# Neural-network predictions (not calculations)

## Li10TcBi9Te6O40 in Ia-3d, #230
ML-r2SCAN meta-GGA results
average electron effective mass: 4 m₀

## Ba2NiGaO5 in Fmmm
ML-r²SCAN+U results
average electron effective mass: 4 m₀